A fitted model's guesses for real and hypothetical materials (not first-principles results):

[ML-DFT-HSE06] magnesium niobium nitride (Mg2NbN3) [C2/c, No. 15], (110) slab, from the bulk band edges: VBM depth below vacuum = 4.36 eV